{"compound": "amorphous Ge–Sb–Te–S (15 at.% Ge, 9 at.% Sb, 7 at.% Te and 69 at.% S)", "method": "an ML model of a learned potential", "mass per unit volume [g/cm^3]": 3.0}
{"compound": "amorphous Ga–Se (17 at.% Ga and 83 at.% Se)", "method": "an ML model of a learned potential", "mass per unit volume [g/cm^3]": 4.3}
{"compound": "amorphous Al0.56Si0.29Y0.15Ox", "method": "an ML model of a learned potential", "mass per unit volume [g/cm^3]": 3.1}
{"compound": "amorphous Al57Si30Ta13 oxide", "method": "an ML model of a learned potential", "mass per unit volume [g/cm^3]": 3.4}
{"compound": "amorphous As–Sb–Se (16 at.% As, 29 at.% Sb and 55 at.% Se)", "method": "an ML model of a learned potential", "mass per unit volume [g/cm^3]": 4.9}
{"compound": "amorphous SiLaTaOx (Si:La:Ta = 81:13:6)", "method": "an ML model of a learned potential", "mass per unit volume [g/cm^3]": 3.0}
{"compound": "amorphous Si76Ti24 oxynitride with 37% N", "method": "an ML model of a learned potential", "mass per unit volume [g/cm^3]": 2.9}
{"compound": "amorphous Ge–As–S (16 at.% Ge, 25 at.% As and 59 at.% S)", "method": "an ML model of a learned potential", "mass per unit volume [g/cm^3]": 2.8}
{"compound": "amorphous Al0.38Y0.35Si0.23Ti0.04Ox", "method": "an ML model of a learned potential", "mass per unit volume [g/cm^3]": 3.7}
{"compound": "amorphous Ge–As–Sb–Se–S (13 at.% Ge, 28 at.% As, 21 at.% Sb, 24 at.% Se and 14 at.% S)", "method": "an ML model of a learned potential", "mass per unit volume [g/cm^3]": 4.6}
{"compound": "amorphous Si-Al-O-N (cation ratio Si:Al = 56:44, N/(N+O) = 0.36)", "method": "an ML model of a learned potential", "mass per unit volume [g/cm^3]": 2.8}
{"compound": "amorphous Ti54Al30Si16 oxide", "method": "an ML model of a learned potential", "mass per unit volume [g/cm^3]": 3.5}
{"compound": "amorphous Si66Y29Ti5 oxynitride with 37% N", "method": "an ML model of a learned potential", "mass per unit volume [g/cm^3]": 3.5}
{"compound": "amorphous Y0.39Ti0.28Sr0.23Si0.1Ox", "method": "an ML model of a learned potential", "mass per unit volume [g/cm^3]": 4.5}
{"compound": "amorphous Si65Al17Mg9Y9 oxide", "method": "an ML model of a learned potential", "mass per unit volume [g/cm^3]": 2.6}
{"compound": "amorphous Ti0.54Mg0.28Y0.18Ox", "method": "an ML model of a learned potential", "mass per unit volume [g/cm^3]": 4.3}